Machine-learning estimates, not calculations

[surrogate HSE06] 2H-WSe2 (P63/mmc), complex of one Mo atom in place of a host W atom and F substituting for Se at nearest-neighbour separation: binding energy (positive if they attract) (F_Se(0) + Mo_W(0) → F_Se–Mo_W(0)) = 0.11 eV
[ML-estimated HSE06] wurtzite GaN (P63mc), barium in place of one gallium atom paired with substitutional sulfur on the nitrogen sublattice: binding energy (positive if they attract) (Fermi level at the valence band's top) = -0.06 eV
[surrogate r2SCAN] Au (Fm-3m), vacancy-mediated Lu diffusion, fcc, on Au's site, paired with a vacancy of Au: energy barrier for diffusion (excluding formation) = 0.89 eV
[estimated HSE06] diamond cubic Si, nearest-neighbour configuration of S at a site normally held by Si and Pd substituting for Si (remark: shallow levels aren't counted): transition level above valence band (+2/+1) = 0.24 eV
[ML-estimated r2SCAN] InP (F-43m), mobile interstitial Ni carrying total charge +2, zinc-blende: activation energy for migration = 0.92 eV
[ML-estimated HSE06] Hf0.5Zr0.5O2 in hafnia's polar orthorhombic form, with Hf and Zr in alternate (001) planes, B_Hf-B_Zr complex: neutral-state association energy = 1.27 eV
[ML-estimated HSE06] zinc-blende CdTe, molybdenum substituting for cadmium next to a F_i interstitial: fixed-charge binding energy (q = 0) = 0.42 eV
[ML-predicted HSE06] β-Ga2O3 (C2/m), nearest-neighbour pair of one Mo atom in place of a host Ga atom and a single W atom replacing Ga: binding energy (positive if they attract) (Fermi level at the conduction band's bottom) = 0.16 eV
[ML-estimated r2SCAN] TiC (Fm-3m), S migration by the vacancy mechanism, rock-salt, on C's site, paired with a vacancy of C: rate-limiting migration barrier = 4.24 eV
[ML-HSE06] wurtzite AlN, As_N-Fe_Al pair (remark: shallow levels aren't counted): transition level above valence band (+1/0) = 1.86 eV
[estimated r2SCAN] Al2O3, Al-site Cd with an adjacent Al vacancy with charge -3, corundum: kinetic barrier to long-range diffusion = 2.49 eV
[surrogate HSE06] HfSiO4 (I41/amd), interstitial Cu atom directly beside one Al atom in place of a host Si atom: binding energy for Al_Si(-1) + Cu_i(+1) → Al_Si–Cu_i(0) = 0.69 eV